Estimates only: a machine-learned model predicted what each named method would give, and no value below is a calculation or measurement. Some random noise has been added.

The estimated r2SCAN+rVV10 result for the impurity-modified work of separation of CuAu(101) deposited over an amount of Cl equivalent to 0.58 ML on Zr-ended aluminium diboride-type ZrB2(0001) (remark: this method has passed no lab check, and failed one on pairs that react) is 0.3 J/m².
[estimated r2SCAN+rVV10] The relaxed interfacial work of separation for an overlayer of Ru(0001) on Sr-ended SrSnO3(010) (orthorhombic perovskite structure) with 1.1e15 Cr atoms per square centimetre at the buried interface (remark: this method failed a lab check: a work of adhesion's change between two substrates) is 1.8 J/m².
Next is the Ag(001)/Ru-ended caesium chloride-type RuSi(111) interface after the addition of 9.4 atoms of H per square nanometre (remark: this method has passed no lab check, and failed one on pairs that react), where estimated r2SCAN+rVV10 puts the relaxed work of separation at about 2.0 J/m2.
System: an overlayer of Cu(111) on tetragonal zirconia-type ZrO2(101) with 2.2 atoms of F per square nanometre at the buried interface (remark: this method failed a lab check: a work of adhesion's change between two substrates); functional: estimated r2SCAN+rVV10; relaxed work of separation (impurity left on the energetically preferred surface): about 1.01 J/m².
Note that the estimated r2SCAN separation energy per unit area (after relaxation, impurity kept on the side that minimizes the energy) for RuAl(110)/Hf-ended orthorhombic perovskite-type SrHfO3(101) with 6.8 atoms/nm² of B between film and substrate (remark: not checked against measurements) is about 1.9 J/m2.
Estimated r2SCAN | Hf-ended aluminium diboride-type HfB2(0001) coated with Sn(100), with 7.8e14 N atoms per square centimetre at the boundary (remark: not checked against measurements) | relaxed separation energy per unit area | 0.77 J/m²
According to estimated r2SCAN+rVV10, the interfacial work of separation (both surfaces relaxed, impurity retained by the one that binds it more strongly) for In(101) in contact with Mo-ended cubic perovskite-type SrMoO3(001) across an interface containing B at a dose of 1.4e15 cm^-2 (remark: this method has passed no lab check, and failed one on pairs that react) equals 1.07 J/m2.
If you need the relaxed work of separation for Li(110) on wurtzite-type ZnO(10-10) with an amount of C equivalent to 0.25 ML between them (remark: this method failed a lab check: a work of adhesion's change between two substrates), estimated r2SCAN+rVV10 gives 1.85 J/m2.
The estimated r2SCAN+rVV10 number for the relaxed adhesion energy (work per area to split the interface, minimized over which surface keeps the impurity) of a film of Ru(0001) on B-ended HfB2(0001) (aluminium diboride structure) with Cl at 0.33 monolayer coverage at the interface (remark: this method has passed no lab check, and failed one on pairs that react) is about 0.6 J/m².
Modelling the interface between Ag(001) and MgF2(100) (rutile structure) containing 3.6 atoms of F per square nanometre (remark: this method failed a lab check: a work of adhesion's change between two substrates) with estimated r2SCAN+rVV10, one finds that the work of separation (relaxed, with the impurity staying on whichever surface gives the lower energy) is 0.98 J/m2.
Modelling Sb(0001) in contact with TaN-ended Ta2N(-12-11) (ε-Fe2N structure) across an interface containing 12.7 atoms/nm² of H (remark: this method has passed no lab check, and failed one on pairs that react) with estimated r2SCAN+rVV10, one finds that the relaxed film-substrate work of separation is 0.5 J/m2.
